| Formula | Symmetry | System | Method | Remark | Result |
|---|---|---|---|---|---|
| tetragonal Sc2SBr3Cl | P4/mmm | - | ML-r²SCAN | - | high-frequency dielectric constant ε∞ (r2SCAN) 4.14 |
| melt-quenched amorphous (Al0.49In0.39Lu0.12)2O3 | - | - | ML-r2SCAN with HSE06's shift | a learned potential made the glass; this method failed a lab check | estimated Tauc optical gap 3.44 eV |
| orthorhombic La7Co2Zn2 | Cmmm | - | ML-r²SCAN | - | bulk modulus 36.2 GPa |
| YHfNbO6 | P1 | - | ML-r2SCAN+U | - | estimated Eg 4.03 eV |
| melt-quenched amorphous Te-As-Se (33 at.% As and 18 at.% Se, balance Te) | - | - | ML-r2SCAN+rVV10 | a learned potential made the glass | density ρ 5.21 g/cc |
| rhombohedral Y3BiS6 | R-3 | - | ML-r²SCAN | - | hole effective mass mp* 1.14 m₀ |
| Fm-3m ScSe(100) on P-3m1 Mg3Sb2(0001) | - | - | ML-r2SCAN+rVV10 | this method failed a lab check | ideal work of separation 0.76 J/m^2 |
| orthorhombic AgSr2F5 | Cmcm | - | ML-r²SCAN | - | hole effective mass mp* 5.4 m₀ |
| In0.3125Ga0.6875As0.8125Sb0.1875/InAs0.375P0.625 heterojunction (substrate: In0.6875Ga0.3125P(001)) | - | - | ML-HSE06+SOC | this method failed a lab check | barrier height for holes going from In0.3125Ga0.6875As0.8125Sb0.1875 to InAs0.375P0.625 0.42 eV |
| orthorhombic aluminium | Cmce | (100) slab | ML-r²SCAN | - | ΔE_HCOO* (r2SCAN) -2.51 eV |
| BaAl gate electrode on amorphous alumina | - | - | ML-r²SCAN | a learned potential made the glass | ideal work of separation with unrelaxed surfaces 1.88 J/m^2 |
| rhombohedral Mg2SeS | R-3m | temperature: 300 | ML-r2SCAN+rVV10 | - | average lattice thermal conductivity κL at 300 K without isotope scattering (Boltzmann transport equation, r2SCAN) 6.1 W/(m·K) |